Q: What does ML-r2SCAN meta-GGA give for CaCu<sub>3</sub> (R3m)?
A: The estimated band gap E<sub>g</sub> is 0.00 eV.

Task: estimate the ML-r2SCAN meta-GGA result for Ba<sub>2</sub>PrPuO<sub>6</sub> (P2<sub>1</sub>/c) (remark: 4f levels left out).
Answer: estimated band gap E<sub>g</sub> 1.43 eV